* GeCo2Pd2 in #139: ML-r2SCAN 633 nm reflectance 61.5 %
* Ca6Br5I7 in #38: ML-r2SCAN+rVV10 splitting between the lowest and second-lowest conduction bands 0.08 eV